Rough figures, taken from calculations and perturbed at random.

Q: What is the approximate PBE0 E_bind (energy cost of separating the pair) for La_Hf^× + Sr_Hf^× -> (La_Hf-Sr_Hf)^× for Sr incorporated on the Hf sublattice paired with La incorporated on the Hf sublattice in monoclinic hafnium oxide (remark: the host may rearrange around La_Hf–Sr_Hf(0); the host may rearrange around Sr_Hf(0))? A: about 0.72 eV.
The E_bind (energy cost of separating the pair) for Ga_Al^× + N_O^•• -> (Ga_Al-N_O)^•• that approximate PBE0 assigns to N incorporated on the O sublattice paired with Ga incorporated on the Al sublattice in α-alumina is 0.28 eV.
Method: approximate HSE; property: E_bind (energy cost of separating the pair) for Fermi level in the middle of the gap; structure: a Si vacancy paired with F incorporated on the O sublattice in disilicon dinitride oxide (Si2N2O) (Cmc2_1, orthorhombic) (remark: the host may rearrange around v_Si(-2); v_Si can rearrange into a lower defect); value: 4.13 eV.
In approximate r²SCAN, the E_bind (energy cost of separating the pair) for C_Al^•• + Cl_O^• -> (C_Al-Cl_O)^••• associated with Cl incorporated on the O sublattice paired with C incorporated on the Al sublattice in α-alumina (remark: a lower state of C_Al–Cl_O(+3) may be missing; C_Al–Cl_O can rearrange into a lower defect) is 0.96 eV.
With the approximate HSE functional, the E_bind (energy cost of separating the pair) for N_O^× + Si_Y^• -> (N_O-Si_Y)^• for N on O's site next to Si on Y's site in cubic Y2O3 (Ia-3) works out to about 0.59 eV.
For Y incorporated on the Zr sublattice paired with N incorporated on the O sublattice in ordered Hf0.5Zr0.5O2 (Pc, monoclinic, atomically ordered alloy) (remark: the host may rearrange around N_O–Y_Zr(+6); N_O–Y_Zr(+6) may not be converged; the host may rearrange around N_O(+5); N_O(+5) may not be converged; the host may rearrange around Y_Zr(+1)), the approximate r²SCAN E_bind (energy cost of separating the pair) for N_O^••••• + Y_Zr^• -> (N_O-Y_Zr)^•••••• is about 0.60 eV.
The predicted E_bind (energy cost of separating the pair) for Cl_O^• + F_i′ -> (Cl_O-F_i)^× for Cl on O's site next to interstitial F in monoclinic ZrO2 (P21/c) (remark: F_i can rearrange into a lower defect), using approximate r²SCAN, is 0.91 eV.
When Li on Zn's site next to a vacancy of Zn in InGaZnO4 (P2/m, an ordered alloy) is treated with approximate HSE, the E_bind (energy cost of separating the pair) for Fermi level at the conduction band minimum is -0.76 eV.
Evaluating the E_bind (energy cost of separating the pair) for Ga_Al^× + V_N^• -> (Ga_Al-V_N)^• for a N vacancy paired with Ga incorporated on the Al sublattice in w-aluminum nitride with approximate PBE0 gives about 0.26 eV.
Going by approximate PBE0, the E_bind (energy cost of separating the pair) for C_N^•••• + Mg_Al^× -> (C_N-Mg_Al)^•••• for Mg incorporated on the Al sublattice paired with C incorporated on the N sublattice in wurtzite aluminum nitride (remark: C_N–Mg_Al(+4) can rearrange into a lower defect; C_N–Mg_Al(+4) may not be converged; C_N(+4) may not be converged) should be about 2.55 eV.
